1. palladium containing dissolved zinc at 850 kelvin: ML-r2SCAN meta-GGA free energy of segregation to grain boundaries -0.11 eV
2. copper containing dissolved bismuth at 900 kelvin: ML-r2SCAN meta-GGA free energy of segregation to grain boundaries -1.00 eV
3. Zn in Pd at 800 K: ML-r2SCAN meta-GGA free energy of segregation to grain boundaries -0.11 eV
4. gold containing dissolved tin at 850 kelvin: ML-r2SCAN meta-GGA free energy of segregation to grain boundaries -0.32 eV
5. silver containing dissolved fluorine at 600 kelvin: ML-r2SCAN meta-GGA free energy of segregation to grain boundaries -0.61 eV
6. rhodium containing dissolved platinum at 750 kelvin: ML-r2SCAN meta-GGA free energy of segregation to grain boundaries -0.22 eV
7. nickel containing dissolved magnesium at 500 kelvin: ML-r2SCAN meta-GGA free energy of segregation to grain boundaries -0.58 eV
8. vanadium in hexagonal close-packed cobalt at 550 K: ML-r2SCAN meta-GGA free energy of segregation to grain boundaries -0.16 eV
9. gold containing dissolved cadmium at 500 kelvin: ML-r2SCAN meta-GGA free energy of segregation to grain boundaries -0.24 eV
10. platinum containing dissolved vanadium at 800 kelvin: ML-r2SCAN meta-GGA free energy of segregation to grain boundaries 0.01 eV
11. gold containing dissolved iodine at 650 kelvin: ML-r2SCAN meta-GGA free energy of segregation to grain boundaries -0.68 eV
12. tungsten containing dissolved chromium at 550 kelvin: ML-r2SCAN meta-GGA free energy of segregation to grain boundaries -0.63 eV